LiAlSeS (R3m), selenium on the sulfur site (SeS) / ML-DD-RSH-CAM (remark: further charges may be stable) / (0/-1) level relative to the valence band maximum: 3.81 eV
Mg2InSbN4 (Pmn21), Li on Mg's site / ML-HSE06 hybrid DFT (remark: further charges may be stable) / (0/-1) level relative to the valence band maximum: 0.76 eV
RaPdSi3O9 (P-6c2), Pd on Ra's site / ML-r2SCAN with HSE06 band edges (remark: further charges may be stable) / (0/-1) level relative to the valence band maximum: 2.72 eV
LaSiBO5 (P31), Co on La's site / ML-r2SCAN with HSE06 band edges (remark: further charges may be stable) / (0/-1) level relative to the valence band maximum: 2.23 eV
Ba3Nb2O2(PO4)4 (P-1), hydrogen at an interstitial site (H_i) / ML-DD-RSH-CAM (remark: further charges may be stable) / (0/-1) level relative to the valence band maximum: 6.08 eV
boron monosulfide (BS) (R-3m), silicon-on-sulfur substitution (SiS) / ML-r2SCAN+rVV10 with HSE06 band edges (remark: further charges may be stable) / (0/-1) level relative to the valence band maximum: 1.28 eV
Ba4Cu8SiGe3Se16 (Cm), aluminum-on-silicon substitution (AlSi) / ML-r2SCAN+rVV10 with HSE06 band edges (remark: further charges may be stable) / (0/-1) level relative to the valence band maximum: 0.08 eV
Mg2Si3O8 (C2/m), hydrogen at an interstitial site (H_i) / ML-HSE06 hybrid DFT (remark: further charges may be stable) / (0/-1) level relative to the valence band maximum: 5.17 eV
Mg3Ga2N4 (C2/c), magnesium on the gallium site (MgGa) / ML-HSE06 hybrid DFT (remark: further charges may be stable) / (0/-1) level relative to the valence band maximum: 0.30 eV
silver bismuth selenide (AgBiSe2) (R-3m), vanadium-on-bismuth substitution / ML-DD-RSH-CAM (remark: further charges may be stable) / (0/-1) level relative to the valence band maximum: 0.26 eV
Cu3GaAl2Se6 (C2), nitrogen-on-selenium substitution (NSe) / ML-r2SCAN with HSE06 band edges (remark: further charges may be stable) / (0/-1) level relative to the valence band maximum: 0.18 eV
CsTaB2O6 (Pmn2_1), beryllium-on-boron substitution (BeB) / ML-HSE06 hybrid DFT (remark: further charges may be stable) / (0/-1) level relative to the valence band maximum: 1.08 eV